# Properties predicted by machine learning for known or invented materials (not first-principles results)

Q: What does ML-DFT-r2SCAN give for the (1 1 0) face of silver copper antimonide (AgCuSb) (F-43m)?
A: The specific surface energy is 0.70 J/m².

Q: What does ML-r2SCAN+rVV10 give for a TaP(001)/SiO2(001) [I-42d] junction (remark: this method failed a lab check)?
A: The work of separation per unit area is 2.90 J/m².

Q: What does ML-r2SCAN with HSE06 band edges give for an arsenic self-interstitial in cadmium germanium arsenide (CdGeAs2) (I-42d) (remark: further charges may be stable)?
A: The (+/0) charge transition level above the VBM is 0.47 eV.

Task: estimate the ML-DFT-r2SCAN result for BiSiSbO6 (P-31c).
Answer: estimated band gap 3.29 eV

Q: What does ML-DFT-r2SCAN give for the (1 1 0) face of molybdenum tungsten oxide (Mo2WO6) (P-421m)?
A: The vacuum work function is 4.90 eV.

Task: estimate the ML-HSE06 + SOC result for the InAsP (P content 25%)/AlSb heterojunction (substrate: GaSb(001)) (remark: this method failed a lab check).
Answer: conduction band offset Ec(second layer) − Ec(first layer) 1.29 eV

Q: What does ML-DFT-r2SCAN give for gadolinium copper oxide (GdCu2O4) (C2/c)?
A: The low-frequency dielectric constant is 14.2.

Task: estimate the ML-HSE06 + SOC result for Ge0.9375Sn0.0625/Si0.40625Ge0.59375 on Ge(110) (remark: this method failed a lab check).
Answer: conduction band offset Ec(second layer) − Ec(first layer) 0.00 eV